Surrogate-model predictions

At the surrogate HSE level, the fluorine-arsenic pair (F(i)–As(O)) in monoclinic hafnia (remark: shallow levels aren't counted) shows a transition level below conduction band (+6/+4) of 4.69 eV.
According to estimated HSE, the nitrogen-copper pair (N(O)–Cu(Sc)) in cubic scandia [Ia-3] (remark: shallow levels aren't counted) has a transition level below conduction band (+1/0) of 3.27 eV.
According to ML-HSE, Al on Zr's site next to Na on Zr's site in HfZrO4 [Pc] (an ordered alloy) (remark: shallow levels aren't counted) has a transition level below conduction band (0/-1) of 4.52 eV.
According to ML-HSE, the sodium-nitrogen pair (Na(i)–N(O)) in c-indium(III) oxide (remark: shallow levels aren't counted) has a transition level below conduction band (+4/+3) of 1.78 eV.
At the estimated HSE level, the vacancy-silicon pair (V(Si)–Si(C)) in 4H-silicon carbide [P6_3mc] (remark: shallow levels aren't counted) shows a transition level below conduction band (+1/0) of 2.28 eV.
According to ML-estimated HSE, the sodium-boron pair (Na(Ga)–B(Ga)) in gallium nitride (GaN) (remark: shallow levels aren't counted) has a transition level below conduction band (+1/0) of 2.94 eV.
At the surrogate HSE level, the phosphorus-boron pair (P(O)–B(Mg)) in magnesium oxide (MgO) (remark: shallow levels aren't counted) shows a transition level below conduction band (+4/+2) of 5.05 eV.
According to ML-predicted HSE, the lithium-titanium pair (Li(i)–Ti(Al)) in aluminum nitride (AlN) (remark: shallow levels aren't counted) has a transition level below conduction band (+2/+1) of 2.8 eV.
According to estimated HSE, F on O's site next to interstitial Fe in β-Ga2O3 [C2/m] (remark: shallow levels aren't counted) has a transition level below conduction band (+2/+1) of 0.99 eV.